a-Si0.72Ta0.28O2.14
functional: an ML model of a learned potential
ρ_mass: 3.54 g cm⁻³

Nb(111) on an YSb(100) substrate
functional: ML-r2SCAN+rVV10
remark: this method failed a lab check
W_sep: 2.23 J m-2

La8PSe4S3 (R-3m)
functional: ML-optB86b-vdW
estimated band gap: 0.00 eV

Tc7Pt2Cu9Sn6 (#156)
functional: ML-r²SCAN
G: 48.4 GPa

a-SiHfBOxNy (Si:Hf:B = 66:22:12, O:N = 72:28)
functional: ML-r2SCAN+rVV10
remark: a learned potential made the glass
E-modulus: 104 GPa

Cu, dilute Y dopant
functional: ML-r²SCAN
E_sol relative to the pure solute element: 1.07 eV

a-Al0.38Hf0.24Y0.22Ta0.16O1.78
functional: ML-r2SCAN+rVV10
remark: a learned potential made the glass
E_form: -3.47 eV atom⁻¹

Zn in W at 600 K
functional: ML-r²SCAN
intergranular segregation free energy: -0.91 eV

Ba3Mg4Al2Zn20Ga12 (P-62m)
functional: ML-r²SCAN
heat of formation: -0.17 eV atom⁻¹

SrTe2Al2Ge2 (#187)
functional: ML-r²SCAN
heat of formation: -0.57 eV atom⁻¹

La(001)/Ti-terminated Ti2AlN(0001) (211 MAX type)
functional: ML-r2SCAN+rVV10
remark: this method failed a lab check
W_sep: 2.78 J m-2

ZrSiTe/1L-ZrS2 contact
functional: ML-r2SCAN+rVV10
unrelaxed work of adhesion: 0.26 J m-2

VCrMoO8 (#2)
functional: ML-r²SCAN
electron band mass: 4.3 m_e

Zr2Te9P3Ir4Se3 (#6)
functional: ML-r2SCAN+rVV10
bulk modulus: 59 GPa

film of a-Si0.9Dy0.1Se1.95 on Ge
functional: ML-r2SCAN with hybrid band edges
remark: a learned potential made the glass; this method failed a lab check; 4f levels left out
CBO (Si0.9Dy0.1Se1.95 relative to Ge): 2.09 eV

InGaAs (93.75% In)/In0.4375Ga0.5625As0.5625Sb0.4375 heterojunction, strained to InP (110)
functional: ML-HSE06+SOC
remark: this method failed a lab check
conduction band discontinuity ΔEc (positive if higher in In0.4375Ga0.5625As0.5625Sb0.4375): 0.41 eV

BaFeF5 (P21/c), Ba and Fe on each other's sites, charge: 0
functional: ML-r2SCAN+U
swap energy ΔE_swap for two nearby atoms: 3.38 eV

GaSb/In0.1875Al0.8125As on In0.875Ga0.125As(001)
functional: ML-HSE06+SOC
remark: this method failed a lab check
conduction band discontinuity ΔEc (positive if higher in In0.1875Al0.8125As): -0.09 eV

RhPtF (#216)
functional: ML-r²SCAN
G: 37.2 GPa

Ag3As3O6(NdO3)2 (#119)
functional: ML-r2SCANh
remark: without LO-TO splitting
ω_max(Γ): 874 1/cm

Ag(001)/KBr(110) (rock salt type)
functional: ML-r2SCAN+rVV10 with HSE06 band edges
φBn: 2.16 eV

MoS2 (#194), N atom occupying a S lattice site
functional: an ML model of the study of a defect (r2SCAN+rVV10, against HSE06's band edges)
remark: further charges may be stable
defect formation energy (DFE) with EF at the center of the band gap, under defect-favoring growth conditions: 1.11 eV

amorphous Ti79Sn21 oxynitride with 11% N
functional: ML-r2SCAN+rVV10
remark: a learned potential made the glass
E-modulus: 132 GPa

Co0.7Pb0.08P0.22 amorphous alloy
functional: ML-r²SCAN
remark: a learned potential made the glass
mass density ρm: 8.51 g cm⁻³

Ba4Ca2TcMo3O16 (#15)
functional: ML-HSE
estimated band gap: 1.42 eV

BaTaF7 (#205)
functional: ML-r²SCAN
estimated band gap: 6.46 eV

TaN(100)/1L-phosphorene contact
functional: ML-r2SCAN+rVV10 with HSE06 band edges
remark: this method failed a lab check
φBn: 0.36 eV

C6H38B2MgN18 (#148), (0001) slab
functional: ML-r2SCAN+rVV10
surface energy per unit area: 0.13 J m-2

BiNi2AlO6 (#57)
functional: ML-r2SCAN+U
heat of formation: -1.65 eV atom⁻¹

ScSi(010) on a monoclinic ZrO2(11-1) substrate
functional: ML-r2SCAN+rVV10
remark: this method failed a lab check
W_sep: 1.34 J m-2

Sr2LaCe2Al4Cu13 (#111)
functional: ML-r²SCAN
bulk modulus: 74 GPa